A fitted model's guesses for possibly hypothetical materials:

Compound; Space group; System; Theory; Remark; Result
Y4GaSeS2; Pmmm; (311) surface; ML-r2SCAN; -; γ_surf 0.8 J/m2
CdCN3H6I3; Cc; -; ML-r2SCAN+rVV10; -; CBM effective mass 0.5 m0
film of Y(0001) on diamond-type C(001); -; -; ML-r2SCAN+rVV10 with HSE06 band edges; -; φ_Bn 4.2 eV
CaZr3NiPd7; #5; -; ML-r2SCAN; -; estimated VBM–CBM gap 0.0 eV
Ccce AuSn4(001) deposited on Pnma BaCu2Se2(100); -; -; ML-r2SCAN+rVV10; this method failed a lab check; work of separation (WoS) 1.1 J/m2
Ag5FeF8; #14; -; ML-r2SCAN; -; effective mass of holes 7 m0
Zn2Al2O5; #4; -; ML-r2SCANh; -; total (electronic + ionic) dielectric constant 7
LaGa2O4; #227; (311) surface; ML-r2SCAN; -; γ_surf 0.4 J/m2